Estimates only: a machine-learned model predicted what each named method would give, and no value below is a calculation or measurement. Some random noise has been added.

The table lists the surrogate HSE06 neutral binding energy (referenced to the two isolated neutral defects, positive if pairing is favoured) for Al at an interstitial site with the Ta_In substitutional defect as its nearest neighbour in InP (F-43m) as about 0.7 eV.
The surrogate HSE06 prediction for the binding energy of the first-neighbour pair formed by Cl on the As sublattice and the Fe_i defect in AlAs (F-43m) (remark: all defects neutral) is 1.0 eV.
With exchange and correlation described by surrogate HSE06, the binding energy (separated minus paired, all defects neutral) for interstitial Pt and the Sb_O substitutional defect on neighbouring sites in α-Al2O3 is about 6.6 eV.
[surrogate HSE06] The binding energy (separated minus paired, all defects neutral) for the Ga-on-In substitution and one Ta atom in an interstitial position in adjacent positions in the bixbyite In2O3 lattice is 1.3 eV.
The surrogate HSE06 pair binding energy (energy of the isolated neutral defects minus that of the neutral pair) for zinc-blende CdTe containing the N_Te substitutional defect and substitutional Ni on the Cd site as nearest neighbours is 1.2 eV.
For the pair binding energy (energy of the isolated neutral defects minus that of the neutral pair) of the 1NN complex of Mg on the Zn sublattice with Si on the Zn sublattice in ZnSe, surrogate HSE06 yields 0.92 eV.
